Machine-learning estimates, not calculations

We ran ML-r²SCAN+rVV10 on barium chloride (100) deposited on Ba2ZnAs2(010) and found that its separation work is 0.44 J/m².